Estimated by a model fitted to DFT

At the estimated r2SCAN+rVV10 level, the NdB6(111)/WSe2(0001) interface (remark: this method failed a lab check: work of separation) shows a work of separation of 0.46 J/m².
At the estimated r2SCAN+rVV10 level, the ScN(100)/Cu2CdSnTe4(001) interface shows a work of separation of 0.88 J/m².